Estimates, from a fitted model

For each compound: ML-estimated bulk modulus [GPa]; ML-estimated volume per atom [Å³]; ML-estimated thermal conductivity λ [W/(m K)]; ML-estimated Debye characteristic temperature [K]
LuBr$_3$ | 17.7 33.2 1.48 136
La$_2$Sn$_2$S$_7$ [Fd$\bar{3}$m] | 72 23.2 1.20 296
Al$_2$GaP$_3$ | 88 20.5 27.0 484
Ba$_{0.42}$Ni$_4$Sb$_{8.78}$Sn$_{3.22}$ | 78 23.0 15.7 259
MnFeB | 205 9.34 21.0 643
Ba$_3$Si$_2$O$_7$ | 77 16.23 1.90 348
RbI3 | 6.3 45.6 0.457 91.2
MgNi$_2$S$_3$ [Immm] | 84 15.52 3.10 366
Al$_{1.9}$Ca$_{0.081}$Si$_{2.85}$Fe$_{2.925}$Mg$_{0.069}$Ge$_{0.15}$O$_{12}$ | 178 9.61 4.11 709
YBi$_{12}$Ru$_4$ | 80 26.0 1.18 170
Si$_2$Hg$_6$S$_7$ | 33.6 23.7 0.53 163
Rb$_2$MgH$_4$S$_2$O$_{10}$ | 30.1 12.41 1.12 346
K$_3$MnN$_{10}$ | 23.5 16.52 1.93 279
Cr$_{1.3}$Fe$_{0.7}$AlC | 156 11.11 12.2 608
SbS | 26.8 25.5 1.44 202
RbAlSi$_3$O$_8$ [I4/m] | 63 14.47 2.18 493
GeC$_2$S$_2$N$_2$ | 10.2 20.0 2.86 204
Ca$_2$PrRuO$_6$ | 134 13.08 2.28 446
Sr$_2$MgSi$_2$Se$_7$ | 40.7 26.7 0.81 232
Ho$_5$Sb$_3$ | 70 26.9 6.2 225
MnN$_{1.93}$Al$_{0.04}$ | 86 11.66 11.0 444
IrNi [Fm$\bar{3}$m] | 273 12.58 76 386
Bi$_5$CeRh | 61 28.3 8.3 151
Cu$_{0.42}$Sn$_{4.96}$Sb$_{7.04}$Pt$_4$ | 93 24.3 5.7 208